- Mg2V2S7 (C2/c): ML-r2SCAN, quasi-harmonic to first order αV/3 at room temperature (r2SCAN) 10 ppm/K
- Zn2SeS (Pmma): ML-r2SCAN average linear thermal expansivity at room temperature 8 ppm/K
- L10 platinum manganese: ML-r2SCAN average linear thermal expansivity at room temperature 11 ppm/K
- Ag7PRh4 (#225): ML-r2SCAN average linear thermal expansivity at room temperature 15 ppm/K
- TiV3P8 (P2/m): ML-r2SCAN average linear thermal expansivity at room temperature 8 ppm/K
- Sc3Be3Cd2Re6Hg (I-4m2): ML-r2SCAN, quasi-harmonic to first order αV/3 at room temperature (r2SCAN) 8 ppm/K
- Sc4Pt2Pd (#139): ML-r2SCAN, quasi-harmonic to first order αV/3 at room temperature (r2SCAN) 11 ppm/K
- La5Sc (#155): ML-r2SCAN, quasi-harmonic to first order αV/3 at room temperature (r2SCAN) 12 ppm/K
- MgSmAl3O7 (#35): ML-r2SCAN, quasi-harmonic to first order αV/3 at room temperature (r2SCAN) 5 ppm/K
- Ba3Ge4 (#115): ML-r2SCAN average linear thermal expansivity at room temperature 16 ppm/K
- hafnium monosilicide (#62): ML-r2SCAN average linear thermal expansivity at room temperature 7 ppm/K
- MgInSnPN2 (#7): ML-r2SCAN, quasi-harmonic to first order αV/3 at room temperature (r2SCAN) 5 ppm/K
- YIn2Ru2 (#147): ML-r2SCAN average linear thermal expansivity at room temperature 10 ppm/K
- Cu3BiS4 (#121): ML-r2SCAN average linear thermal expansivity at room temperature 11 ppm/K
- NiIr3 (I4/mmm): ML-r2SCAN, quasi-harmonic to first order αV/3 at room temperature (r2SCAN) 8 ppm/K
- La12MgNiTe4 (#8): ML-r2SCAN average linear thermal expansivity at room temperature 12 ppm/K
- Y(SeH)Se (#31): ML-r2SCAN+rVV10 average linear thermal expansivity at room temperature 12 ppm/K
- Y5Ga10Cu4Pt6 (#160): ML-r2SCAN, quasi-harmonic to first order αV/3 at room temperature (r2SCAN) 13 ppm/K
- MgAg8 (#139): ML-r2SCAN, quasi-harmonic to first order αV/3 at room temperature (r2SCAN) 20 ppm/K
- Be4Zn3Ni9O16 (R3): ML-r2SCAN, quasi-harmonic to first order αV/3 at room temperature (r2SCAN) 7 ppm/K
- Ca6TiO8 (#225): ML-r2SCAN, quasi-harmonic to first order αV/3 at room temperature (r2SCAN) 11 ppm/K
- HfIrCuSn (#216): ML-r2SCAN, quasi-harmonic to first order αV/3 at room temperature (r2SCAN) 12 ppm/K
- KAg2O4 (#70): ML-r2SCAN, quasi-harmonic to first order αV/3 at room temperature (r2SCAN) 18 ppm/K
- Ta2Cu6GeTe2S7 (#5): ML-r2SCAN average linear thermal expansivity at room temperature 13 ppm/K